Surrogate-model predictions

At the ML-estimated r²SCAN+rVV10 level, P6/mmm YGa2(10-11) on Pbca ZnAs(010) (remark: this method failed a lab check: work of separation) shows an ideal work of separation of 1.5 J/m^2.